Surrogate-model predictions

[estimated r²SCAN+rVV10] tetragonal V3S(110)/cubic manganese(II) oxide (100) (remark: this method failed a lab check: work of separation): work of separation = 2.22 J/m²
[estimated r²SCAN+rVV10] cubic aluminum(111)/monoclinic lanthanum niobate (010) (remark: this method failed a lab check: work of separation): work of separation = 0.81 J/m²
[estimated r²SCAN+rVV10] P4/nmm AcOBr(001) on I4/mmm CaO2(001): work of separation = 0.25 J/m²
[estimated r²SCAN+rVV10] hexagonal beryllium(0001)/hexagonal cadmium sulfide (10-10) (remark: this method failed a lab check: work of separation): work of separation = 0.92 J/m²
[estimated r²SCAN+rVV10] P63/mmc Mg(10-10) on R-3m PdCoO2(01-15): work of separation = 3.04 J/m²
[estimated r²SCAN+rVV10] orthorhombic CaAg(010)/tetragonal zinc fluoride (100) (remark: this method failed a lab check: work of separation): work of separation = 1.55 J/m²
[estimated r²SCAN+rVV10] trigonal ditantalum nitride (0001)/orthorhombic gadolinium aluminate (110) (remark: this method failed a lab check: work of separation): work of separation = 2.33 J/m²
[estimated r²SCAN+rVV10] cubic dysprosium dihydride (110)/cubic Sc3InN(110): work of separation = 1.66 J/m²
[estimated r²SCAN+rVV10] rhombohedral RbErO2(0001)/hexagonal lithium niobite (0001): work of separation = 0.69 J/m²
[estimated r²SCAN+rVV10] rhombohedral Ti8C5(0001)/cubic LaRh2(111): work of separation = 3.19 J/m²
[estimated r²SCAN+rVV10] P63/mmc Be(0001) on Fd-3m Mg2GeO4(110) (remark: this method failed a lab check: work of separation): work of separation = 1.85 J/m²
[estimated r²SCAN+rVV10] Fm-3m Ag(110) on R32 Ni3S2(10-11): work of separation = 1.44 J/m²
[estimated r²SCAN+rVV10] monoclinic cobalt monogermanide (001)/orthorhombic barium iodide (101) (remark: this method failed a lab check: work of separation): work of separation = 0.83 J/m²
[estimated r²SCAN+rVV10] cubic calcium(100)/cubic aluminum(100): work of separation = 1.7 J/m²
[estimated r²SCAN+rVV10] tetragonal zirconium silicon sulfide (001)/cubic MgCu2(100): work of separation = 1.4 J/m²
[estimated r²SCAN+rVV10] monoclinic tantalum triselenide (001)/rhombohedral HgIn(01-12): work of separation = 0.72 J/m²
[estimated r²SCAN+rVV10] Pm-3m ZrRu(110) on Fm-3m ZrC(100): work of separation = 2.83 J/m²
[estimated r²SCAN+rVV10] orthorhombic Cr3C(010)/trigonal lead metaantimonate (11-20) (remark: this method failed a lab check: work of separation): work of separation = 4.15 J/m²
[estimated r²SCAN+rVV10] I4/mmm In(110) on Fm-3m TaN(100): work of separation = 1.15 J/m²
[estimated r²SCAN+rVV10] cubic cesium(111)/tetragonal KInTe2(100) (remark: this method failed a lab check: work of separation): work of separation = 0.9 J/m²
[estimated r²SCAN+rVV10] cubic Cu3Au(110)/monoclinic molybdenum dioxide (10-1): work of separation = 1.26 J/m²
[estimated r²SCAN+rVV10] R-3m PdCoO2(0001) on I4/mcm Mo5Si3(101): work of separation = 5.46 J/m²
[estimated r²SCAN+rVV10] rhombohedral Pd20Te7(01-12)/monoclinic strontium metaniobate (011) (remark: this method failed a lab check: work of separation): work of separation = 0.78 J/m²
[estimated r²SCAN+rVV10] Pm-3m Ti3AlC(110) on P42/mnm TaO2(110): work of separation = 3.65 J/m²